compound, space group, case, method, ionization energy [eV]
AgMnGe2O6, C2/c, "(110) surface, from the bulk band edges", ML-r2SCAN+U, 6.31